Q: What does ML-r2SCAN give for a neutral vacant Ir site (Va(Ir)) in IrPt₂Zn₃ (#65) (under iridium-rich conditions)?
A: The formation energy is 0.50 eV.

Q: What does ML-r²SCAN+rVV10 give for the R3̄m Bi₂Te₃(0001)/Pm3̄m ScAl₃(110) interface (remark: this method failed a lab check)?
A: The separation work is 1.14 J/m².

Task: estimate the ML-RPBE result for the (111) surface of Sc₃AuZn (#63).
Answer: H adsorption energy (RPBE) -0.81 eV

Task: estimate the ML-r2SCAN result for Ni₃Co₃S₈ (#166).
Answer: room-temperature resistivity 46.3 μΩ·cm

Task: estimate the ML-r²SCAN with HSE06 band edges result for Mn on Ga's site in Lu5GaS9 (P-1) (remark: further charges may be stable).
Answer: (0/−) charge transition level above the VBM 1.19 eV

Task: estimate the ML-r2SCAN result for LiTl₂CrF₆ (#217).
Answer: effective hole mass 7.7 m₀

Task: estimate the ML-r2SCAN result for Ta₇Be₅ (#164).
Answer: B_0 181 GPa

Q: What does ML-r2SCAN give for Cu as a dilute alloying solute in molybdenum?
A: The ΔH_sol (elemental solute reference) is 1.12 eV.